Surrogate-model predictions

surrogate DFT-HSE06 predicts that the Cl-Li pair (Cl_O–Li_i) in beta-gallia (C2/m) has a pairing energy (> 0 is attractive) for neutral defects of -0.35 eV.
surrogate DFT-HSE06 predicts that the La-Lu pair (La_Ga–Lu_Ga) in wurtzite gallium(III) nitride (P63mc) has a pairing energy (> 0 is attractive) for p-type limit, EF = Ev of 0.02 eV.
estimated DFT-HSE06 predicts that the P-W pair (P_Hf–W_Hf) in baddeleyite-type hafnium dioxide has a pairing energy (> 0 is attractive) for P_Hf⁻ + W_Hf⁻ -> (P_Hf–W_Hf)²⁻ of 0.18 eV.
ML-DFT-HSE06 gives Ag on Zr's site next to N on O's site in HfZrO4 (Pc) (an ordered alloy) a pairing energy (> 0 is attractive) for Fermi level at the host's own trapped hole's level of 2.09 eV.
ML-estimated DFT-HSE06 gives the Ti-Mn pair (Ti_Al–Mn_i) in 2H-aluminium nitride a pairing energy (> 0 is attractive) for Ti_Al⁺ + Mn_i²⁺ -> (Ti_Al–Mn_i)³⁺ of -0.94 eV.